Estimates, from a fitted model

# ML-estimated band gap [electron volts]; ML-estimated bulk modulus B [gigapascals]; ML-estimated Debye temperature [kelvins]
CuTi1.56Co0.44S4 (copper titanium cobalt sulfide) [Fd-3m]: 0.29, 96, 370
NaNb3O12Ta4: 0.60, 189, 470
EuY2BeO5 (europium yttrium beryllium oxide) [P21/c]: 2.80, 144, 460
GeSb2Zn: 0.54, 57, 260
NdTlSe2 (neodymium thallium selenide): 1.51, 38.8, 180
Ba0.2Sr0.8F2 (barium strontium fluoride): 10.45, 66, 350
LiCr2Cu3O6 (lithium chromium copper oxide): 2.18, 135, 470
CsRbTeI6: 1.47, 12.4, 100
In0.477Ti0.053Ga0.37Al0.1As [F-43m]: 0.97, 66, 280
KH4C4N2ClO3: 3.73, 12.5, 260
Ba2O2S3Sb2: 2.40, 34.0, 210
BaCe2S4 (barium cerium sulfide): 2.13, 61, 270
AgCu2PS4: 2.44, 81, 290
Sr3Sb3.94Ge0.06S9: 1.76, 31.2, 230
Li2MnGe0.18Sn2.82S8: 1.50, 45.2, 280
Cu10.75Ni0.25V6O26 (copper nickel vanadium oxide): 1.87, 71, 410
IO9Rb2Tb3: 3.35, 104, 360
Si0.4P0.6: 1.51, 81, 520
I6K2O18Pt: 2.41, 29.7, 220
AsAuSe4: 1.19, 19.2, 150
As3CaFeNi2O12: 2.33, 113, 490
EuGeHgO4: 2.73, 85, 270
FeHg3Na6S19Si6: 2.32, 31.9, 220
Rb0.25K0.75H (rubidium potassium hydride): 4.71, 14.0, 270